Surrogate-model predictions

cubic FeRh(100) on cubic RuSi(100)
functional: estimated r2SCAN+rVV10
remark: this method failed a lab check: work of separation
work of separation W_sep: 4.24 J/m^2

interface between Ru(0001) and Sr-terminated SrZrO3(010)
functional: estimated r2SCAN+rVV10
remark: this method failed a lab check: a work of adhesion's change between two substrates
work of separation W_sep: 1.11 J/m^2

rhombohedral LaAlO3(10-11) on hexagonal MoTe2(0001)
functional: estimated r2SCAN+rVV10
work of separation W_sep: 0.28 J/m^2

trigonal Ti2O(10-10) on orthorhombic V6Si5(110)
functional: estimated r2SCAN+rVV10
work of separation W_sep: 4.72 J/m^2

cubic TiW(110) [bcc (110)] on hexagonal CuS(0001)
functional: estimated r2SCAN+rVV10
work of separation W_sep: 4.38 J/m^2

orthorhombic WTe2(001) on cubic LaMg2(111)
functional: estimated r2SCAN+rVV10
work of separation W_sep: 1.33 J/m^2

cubic NbIr3(110) on hexagonal ZrTe(11-20)
functional: estimated r2SCAN+rVV10
work of separation W_sep: 3.45 J/m^2

tetragonal Ta5Si3(101) on trigonal GeO2(10-10)
functional: estimated r2SCAN+rVV10
remark: this method failed a lab check: work of separation
work of separation W_sep: 3.78 J/m^2

cubic Yb(111) on cubic V3Sb(110)
functional: estimated r2SCAN+rVV10
work of separation W_sep: 2.49 J/m^2

tetragonal HfSiS(001) on tetragonal TaRu(110)
functional: estimated r2SCAN+rVV10
work of separation W_sep: 1.91 J/m^2

cubic ErSb(100) on cubic ScPd3(100)
functional: estimated r2SCAN+rVV10
work of separation W_sep: 2.41 J/m^2

rhombohedral KErTe2(10-14) on orthorhombic GdScO3(100)
functional: estimated r2SCAN+rVV10
work of separation W_sep: 0.86 J/m^2

interface between Bi(0001) and brookite-structured TiO2(110)
functional: estimated r2SCAN+rVV10
remark: this method failed a lab check: a work of adhesion's change between two substrates
work of separation W_sep: 0.37 J/m^2

cubic Ta(110) on monoclinic Ca3WO6(010)
functional: estimated r2SCAN+rVV10
remark: this method failed a lab check: work of separation
work of separation W_sep: 2.38 J/m^2

W(100) [Im-3m] on tetragonal InBi(001)
functional: estimated r2SCAN+rVV10
work of separation W_sep: 2.85 J/m^2

hexagonal YSi2(11-20) on cubic Sr3BiN(110)
functional: estimated r2SCAN+rVV10
remark: this method failed a lab check: work of separation
work of separation W_sep: 0.83 J/m^2

cubic Ir(100) on cubic CaF2(110)
functional: estimated r2SCAN+rVV10
remark: this method failed a lab check: work of separation
work of separation W_sep: 0.58 J/m^2

orthorhombic Ru4Si3(001) on hexagonal AlB2(0001)
functional: estimated r2SCAN+rVV10
work of separation W_sep: 4.05 J/m^2

interface between CuZn(110) and polar orthorhombic hafnia-structured HfO2(100)
functional: estimated r2SCAN+rVV10
remark: this method failed a lab check: a work of adhesion's change between two substrates
work of separation W_sep: 0.96 J/m^2

I4/mmm TiAl3(112) on Pna21 CdP2(100)
functional: estimated r2SCAN+rVV10
remark: this method failed a lab check: work of separation
work of separation W_sep: 1.56 J/m^2

P63/mmc Pt2Si3(0001) on Fm-3m ZrC(100)
functional: estimated r2SCAN+rVV10
work of separation W_sep: 2.93 J/m^2

cubic TmIn3(111) on trigonal CaMg2Bi2(0001)
functional: estimated r2SCAN+rVV10
remark: this method failed a lab check: work of separation
work of separation W_sep: 0.98 J/m^2

orthorhombic CuSe2(010) on orthorhombic FeP2(010)
functional: estimated r2SCAN+rVV10
remark: this method failed a lab check: work of separation
work of separation W_sep: 1.44 J/m^2

interface between Pt(111) and TiC(001)
functional: estimated r2SCAN+rVV10
remark: this method has passed no lab check, and failed one on pairs that react
work of separation W_sep: 3.23 J/m^2